A fitted model's guesses for materials that may not exist (not first-principles results).

| Crystal | Symmetry | Case | Method | Result |
|---|---|---|---|---|
| InGaSeS2(130) slab | Cmc21 | from the bulk band edges | ML-r2SCAN meta-GGA | ionization potential (IP) 6.49 eV |
| TiPd8Sn2 | C2/m | - | ML-r2SCAN meta-GGA | bulk modulus B 161 GPa |